Surrogate-model predictions

We ran ML-DFT-HSE06 on a niobium atom occupying a hafnium lattice site next to a tungsten atom occupying a hafnium lattice site in m-HfO₂ and found that its binding energy (Nb_Hf• + W_Hf• → (Nb_Hf–W_Hf)••, isolated defects minus complex) is -0.11 eV.
We ran ML-DFT-HSE06 on interstitial Li next to interstitial Ni in diamond cubic Si [Fd-3m] and found that its binding energy (Liᵢ• + Niᵢ× → (Liᵢ–Niᵢ)•, isolated defects minus complex) is 0.08 eV.
When Ga on Si's site next to interstitial Li in 4H-SiC [P63mc] is calculated with surrogate DFT-HSE06, the binding energy (Ga_Si′ + Liᵢ• → (Ga_Si–Liᵢ)×, isolated defects minus complex) is 0.78 eV.
We ran estimated DFT-HSE06 on an yttrium vacancy defect next to a manganese interstitial defect in bixbyite Y₂O₃ and found that its binding energy (v_Y′′′ + Mnᵢ× → (v_Y–Mnᵢ)′′′, isolated defects minus complex) is 0.94 eV.
We ran ML-predicted DFT-HSE06 on a gallium atom occupying a tin lattice site next to a selenium atom occupying an oxygen lattice site in cassiterite (SnO₂) and found that its binding energy (neutral pair from neutral constituents, isolated defects minus complex) is 1.38 eV.
When a rhenium atom occupying a gallium lattice site next to a zinc atom occupying a gallium lattice site in cubic GaAs is calculated with estimated DFT-HSE06, the binding energy (Re_Ga•• + Zn_Ga′ → (Re_Ga–Zn_Ga)•, isolated defects minus complex) is 0.54 eV.
We ran ML-estimated DFT-HSE06 on Ca on Al's site next to interstitial Na in alpha-Al2O3 [R-3c] and found that its binding energy (neutral pair from neutral constituents, isolated defects minus complex) is 7.62 eV.
We ran ML-DFT-HSE06 on a nickel atom occupying a titanium lattice site next to an iron interstitial defect in tetragonal SrTiO₃ and found that its binding energy (neutral pair from neutral constituents, isolated defects minus complex) is 3.45 eV.
When a sodium atom occupying an indium lattice site next to an indium vacancy defect in InGaZnO₄ [P2/m, #10] (modeled as an ordered alloy) is calculated with surrogate DFT-HSE06, the binding energy (neutral pair from neutral constituents, isolated defects minus complex) is 1.47 eV.
When a selenium atom occupying an oxygen lattice site next to a silicon atom occupying a zirconium lattice site in monoclinic ZrO₂ is calculated with ML-predicted DFT-HSE06, the binding energy (Fermi level in the middle of the gap, isolated defects minus complex) is 1.48 eV.
When Ge on La's site next to a vacancy of La in rhombohedral LaAlO3 [R-3c] is calculated with estimated DFT-HSE06, the binding energy (neutral pair from neutral constituents, isolated defects minus complex) is 4.1 eV.
When an arsenic atom occupying a nitrogen lattice site next to a germanium atom occupying an aluminum lattice site in wurtzite AlN is calculated with surrogate DFT-HSE06, the binding energy (As_N× + Ge_Al′ → (As_N–Ge_Al)′, isolated defects minus complex) is 0.9 eV.
When a carbon atom occupying an oxygen lattice site next to a potassium atom occupying a silicon lattice site in Si₂N₂O [Cmc2₁, #36] is calculated with ML-predicted DFT-HSE06, the binding energy (C_O′ + K_Si′′ → (C_O–K_Si)′′′, isolated defects minus complex) is 0.06 eV.
We ran ML-predicted DFT-HSE06 on a beryllium atom occupying an indium lattice site next to a germanium atom occupying an indium lattice site in bixbyite In₂O₃ and found that its binding energy (neutral pair from neutral constituents, isolated defects minus complex) is 1.9 eV.
We ran ML-predicted DFT-HSE06 on a silver atom occupying a zinc lattice site next to an iron atom occupying a zinc lattice site in zincblende ZnS and found that its binding energy (Ag_Zn× + Fe_Zn× → (Ag_Zn–Fe_Zn)×, isolated defects minus complex) is 0.47 eV.
We ran ML-estimated DFT-HSE06 on a beryllium interstitial defect next to an oxygen interstitial defect in cubic BAs [F4̄3m, #216] and found that its binding energy (Fermi level at the conduction band minimum, isolated defects minus complex) is 0.5 eV.
When a selenium atom occupying an oxygen lattice site next to a titanium atom occupying a silicon lattice site in hafnon (HfSiO₄) is calculated with ML-estimated DFT-HSE06, the binding energy (Fermi level in the middle of the gap, isolated defects minus complex) is 0.38 eV.
We ran surrogate DFT-HSE06 on a magnesium atom occupying a silicon lattice site next to a sulfur atom occupying a nitrogen lattice site in β-Si₃N₄ and found that its binding energy (Mg_Si′′ + S_N′ → (Mg_Si–S_N)′′′, isolated defects minus complex) is -0.43 eV.
When a titanium atom occupying a hafnium lattice site next to a carbon interstitial defect in ordered Hf₀.₅Zr₀.₅O₂ [Pc, #7] (modeled as an ordered alloy) is calculated with ML-DFT-HSE06, the binding energy (Ti_Hf× + Cᵢ× → (Ti_Hf–Cᵢ)×, isolated defects minus complex) is 0.89 eV.
We ran estimated DFT-HSE06 on La on Ga's site next to P on N's site in wurtzite GaN [P63mc] and found that its binding energy (neutral pair from neutral constituents, isolated defects minus complex) is -0.38 eV.
When interstitial Cu next to interstitial Ga in beta-Ga2O3 [C2/m] is calculated with ML-estimated DFT-HSE06, the binding energy (Cuᵢ′ + Gaᵢ• → (Cuᵢ–Gaᵢ)×, isolated defects minus complex) is 1.17 eV.
When a carbon atom occupying an oxygen lattice site next to an iron interstitial defect in wurtzite ZnO is calculated with ML-estimated DFT-HSE06, the binding energy (C_O× + Feᵢ• → (C_O–Feᵢ)•, isolated defects minus complex) is 1.6 eV.
When a molybdenum atom occupying a zinc lattice site next to an yttrium atom occupying a zinc lattice site in sphalerite ZnTe is calculated with estimated DFT-HSE06, the binding energy (Fermi level at the conduction band minimum, isolated defects minus complex) is 0.18 eV.
When a scandium atom occupying a silicon lattice site next to a silicon vacancy defect in α-quartz SiO₂ [P3₂21, #154] is calculated with ML-predicted DFT-HSE06, the binding energy (Fermi level in the middle of the gap, isolated defects minus complex) is 2.14 eV.
When an arsenic atom occupying an oxygen lattice site next to an arsenic atom occupying an oxygen lattice site in hexagonal La₂O₃ [P3̄m1, #164] is calculated with surrogate DFT-HSE06, the binding energy (Fermi level at the conduction band minimum, isolated defects minus complex) is 0.35 eV.
When a magnesium atom occupying a scandium lattice site next to a tantalum atom occupying a scandium lattice site in cubic Sc₂O₃ is calculated with ML-predicted DFT-HSE06, the binding energy (Mg_Sc′ + Ta_Sc• → (Mg_Sc–Ta_Sc)×, isolated defects minus complex) is 0.36 eV.
When Re on Mo's site next to Sn on Mo's site in 2H-MoS2 [P63/mmc] is calculated with ML-predicted DFT-HSE06, the binding energy (Re_Mo• + Sn_Mo′ → (Re_Mo–Sn_Mo)×, isolated defects minus complex) is 0.43 eV.
When a scandium atom occupying a boron lattice site next to a tungsten atom occupying a boron lattice site in c-BN is calculated with ML-predicted DFT-HSE06, the binding energy (neutral pair from neutral constituents, isolated defects minus complex) is 0.61 eV.